Crystal  Space group  System  Method  Remark  Result
Cr3Cu2  I4/mmm  (103) slab  ML-r²SCAN+rVV10  -  WF 4.23 eV
BeCdRh4S8  Fd-3m  -  ML-HSE06  -  predicted band-gap energy 1.85 eV
HgMgZn2S4  I-42m  -  ML-r²SCAN  -  enthalpy of formation -0.95 eV atom⁻¹
Pm-3m CoAl (110)/Pbam Ti9Se2 (010) interface  -  -  ML-r²SCAN+rVV10  this method failed a lab check  work of separation W_sep 2.78 J/m²